rhombohedral NbInO3 (R3m, No. 160) | ML-r2SCANh | ion-clamped dielectric constant: 7.1
amorphous strontium silicon oxide (Sr0.91Si0.09O1.09) | ML-r2SCAN+rVV10 (remark: a learned potential made the glass) | mass density ρm: 4.4 g/cm^3
tetragonal Cd2Cu3O5 (P42/mmc, No. 131) | ML-r2SCAN+U | modulus of rigidity (G): 32 GPa
Ba2Ag5Sn3P5S15 (P21) | ML-r2SCAN+rVV10 | hole effective mass mh*: 1.6 m₀
SrLiYRh2S6 (P-1) | ML-r2SCAN | hole effective mass mh*: 1.8 m₀
amorphous silicon potassium oxide (Si0.8K0.2O1.7) | ML-r2SCAN (remark: a learned potential made the glass) | total dielectric constant (electronic + ionic): 5.0
Zr5Zn6Ga3Ag4Ir3 (Cmc21) | ML-r2SCAN | formation energy: -0.5 eV per atom
Ti3Al on amorphous ZrO2 with 4.5 O/nm² between them | ML-r2SCAN (remark: a learned potential made the glass; this method failed a lab check) | effective work function: 3.7 eV